Machine-learning estimates for real and hypothetical materials (not calculations).

## YCu6O8I (space group Fm-3m)
ML-r2SCAN+U results
saturation magnetization: 0.129 T

## K6InGe2I3F20 (space group P1)
ML-DFT (r2SCAN) results
electronic contribution to the polarizability: 39.0 Å³ per formula unit

## Ni₃CoNb₃ (space group I4/mmm)
ML-DFT (r2SCAN) results
electronic density of states at the Fermi level N(EF): 0.74 per eV per atom

## a-Ge₀.₄₈Ti₀.₄₇Ta₀.₀₅O₂.₀₂₅
ML-r2SCAN+rVV10 results
remark: a learned potential made the glass
average cation coordination number: 4.74

## Al₁₂Zr (space group Cmcm)
ML-DFT (r2SCAN) results
real dielectric function ε1(633 nm): -30.5

## Bi₂SrSb₂O₉ (space group Cmc2₁)
ML-DFT (r2SCAN) results
largest piezoelectric shear constant d: 20.2 pC/N

## ordered Ge₀.₂₅Sn₀.₇₅Se (space group Pm)
ML-r2SCAN+rVV10 results
estimated min. direct gap: 1.09 eV

## NbErSr₂O₆ (space group P1)
ML-r2SCAN+U results
minimum lattice thermal conductivity: 1.24 W/mK

## CuSbO₃F (space group P1̄)
ML-r2SCAN shifted to the HSE06 gap results
theoretical maximum power conversion efficiency of a 0.5 μm thick solar cell from direct absorption: 1.7 %

## Al₉Fe₃Gd (space group Amm2)
ML-DFT (r2SCAN) results
remark: probably metallic, and in good metals electrons carry most of the heat
minimum lattice thermal conductivity: 1.34 W/mK

## ZnLiNaP₂O₇ (space group C222₁)
ML-r2SCAN + spin-orbit coupling results
magnitude of the valence-band spin splitting: 0.03 meV

## Ca4MgGa5 (space group P4/mmm)
ML-DFT (r2SCAN) results
elastic constant C33: 64 GPa

## MgNd₂O₆ (111) (space group P4₂/mnm)
ML-DFT (r2SCAN) results
filled surface-state position with respect to the VB maximum: 0.238 eV

## Zn₂PbO₄ (space group Pbam)
ML-DFT (r2SCAN) results
mh* along c: 2.31 m0

## Au₃NbEu₆Se₄ (space group Cmcm)
ML-r2SCAN+rVV10 results
ε2 at 633 nm: 7.5

## ZrMg₅Y₃N₆ (space group Cmc2₁)
ML-DFT (r2SCAN) results
interband contribution to ε2 at 1.25 eV: 7.9

## HfSc₂Ta₁₂Si₃Sb₂Rh₅ (space group Amm2)
ML-DFT (r2SCAN) results
interconnect figure of merit ρλ: 24.2 ×10⁻¹⁶ Ω m²

## Nb3Sc(AsO4)6 (space group R3)
ML-r2SCAN shifted to the HSE06 gap results
ordinary-ray index of refraction at a wavelength of 589 nm: 1.85

## MgB₂C₂ (space group Pnnm)
ML-DFT (r2SCAN) results
mean phonon frequency: 668 cm⁻¹

## Co₃Ti₃Ca₃O₁₄ (space group P3̄)
ML-DFT-PBEsol results
E(lowest non-FM order) − E(FM): 0 meV per magnetic atom

## Ag₂SrS₄ (space group I4₁/a)
ML-DFT (r2SCAN) results
TD: 240 K

## C6H16I2GeP2 (space group C2/c)
ML-r2SCAN+rVV10 results
energy offset of the second conduction band from the first: 0.06 eV

## Ti₄Co₁₁O₂₄ (space group I4₁/a)
ML-DFT (r2SCAN) results
hole DOS mass mdh: 13.9 m0

## VK₃OS₃ (100) (space group Cmc2₁)
ML-DFT (r2SCAN) results
estimated forbidden gap width at the crystal surface: 2.13 eV